Tl$_2$Hg$_3$Te$_4$(10$\bar{1}$) surface in C2/c by ML-DFT-r2SCAN -> IP 5.01 eV
YN (yttrium nitride) in Fm$\bar{3}$m, (100) surface plane by ML-DFT-r2SCAN -> IP 3.33 eV
K$_7$Bi$_7$PbS$_5$O$_{14}$(10$\bar{1}$4) surface in R$\bar{3}$m by ML-r²SCAN+rVV10 -> IP 3.89 eV
Rb$_2$HfF$_6$ (rubidium hexafluorohafnate) in C2/c, (021) surface plane by ML-r²SCAN+rVV10 -> IP 7.88 eV
Sb$_3$Al$_3$W$_2$Se$_{13}$(11$\bar{2}$2) surface in P312 by ML-r²SCAN+rVV10 -> IP 5.23 eV
Mg$_2$AsN$_3$(100) surface in Cmc2$_1$ by ML-DFT-r2SCAN -> IP 4.55 eV
CaMg$_2$Te$_3$Se$_6$O$_{21}$(10$\bar{1}$1) surface in R$\bar{3}$ by ML-DFT-r2SCAN -> IP 6.46 eV
Sr$_3$Ta$_2$S$_{10}$(001) surface in P$\bar{1}$ by ML-r²SCAN+D4 -> IP 5.44 eV
KBi$_3$O$_5$(11$\bar{1}$) surface in P2$_1$/c by ML-r²SCAN+rVV10 -> IP 4.64 eV
ordered Mg$_{0.2}$Cd$_{0.8}$Se(120) surface in I$\bar{4}$ by ML-DFT-r2SCAN -> IP 6.09 eV
Ba5As2Y2O13 in Cmcm, (010) surface by ML-DFT-r2SCAN -> IP 3.76 eV
ordered Zn$_{0.75}$Cd$_{0.25}$O(110) surface in Pmn2$_1$ by ML-DFT-r2SCAN -> IP 5.89 eV
ThIrSb in F-43m, (100) surface by ML-DFT-r2SCAN -> IP 3.70 eV
CoF3 in Immm, (110) surface by ML-DFT-r2SCAN -> IP 9.27 eV
C$_{12}$H$_{13}$NO$_4$(001) surface in P$\bar{1}$ by ML-DFT-r2SCAN -> IP 5.29 eV